According to ML-HSE06, Li on the N site in LaLi2N4Tc in Pmn21, orthorhombic (remark: further charges may be stable) has a (0/−) level relative to the valence band maximum of 2.53 eV.
At the ML-r²SCAN with HSE06 band edges level, a Sr vacancy in K2PaSe4Sr in P2/m, monoclinic (remark: further charges may be stable) shows a (0/−) level relative to the valence band maximum of 0.68 eV.
At the ML-r²SCAN with HSE06 band edges level, Y vacancy in Li4Y3AsS8 in R-3m (remark: further charges may be stable) shows a (0/−) level relative to the valence band maximum of 0.57 eV.
According to ML-DD-RSH-CAM, Li at the Ca position in Ca2O10Si2SnTi in P-1, triclinic (remark: further charges may be stable) has a (0/−) level relative to the valence band maximum of 2.44 eV.
At the ML-HSE06 level, Ho on Ti's site in TiP2O7 in C2/c (remark: further charges may be stable; 4f levels left out) shows a (0/−) level relative to the valence band maximum of 0.82 eV.
At the ML-DD-RSH-CAM level, F at the O position in dolomite-type B2BaO6Sn (remark: further charges may be stable) shows a (0/−) level relative to the valence band maximum of 6.44 eV.
According to ML-r²SCAN+rVV10 with HSE06 band edges, a P self-interstitial in Ba3P4Sc2 in Pnna, orthorhombic (remark: further charges may be stable) has a (0/−) level relative to the valence band maximum of 0.92 eV.
According to ML-r²SCAN with HSE06 band edges, Co at the vanadium position in O4VY in Cmcm, orthorhombic (remark: further charges may be stable) has a (0/−) level relative to the valence band maximum of 2.44 eV.
At the ML-DD-RSH-CAM level, Al on Ti's site in Ba2Ti4O9F2 in C2/m (remark: further charges may be stable) shows a (0/−) level relative to the valence band maximum of 2.04 eV.
According to ML-r²SCAN with HSE06 band edges, C on O's site in Hf3SnO8 in P2 (remark: further charges may be stable) has a (0/−) level relative to the valence band maximum of 3.49 eV.
According to ML-r²SCAN+rVV10 with HSE06 band edges, Mg at the Si position in P2Si6Zn in I41/amd, tetragonal (remark: further charges may be stable) has a (0/−) level relative to the valence band maximum of 0.16 eV.
According to ML-HSE06, F at the Te position in InTe3Y in Cmc21, orthorhombic (remark: further charges may be stable) has a (0/−) level relative to the valence band maximum of 0.67 eV.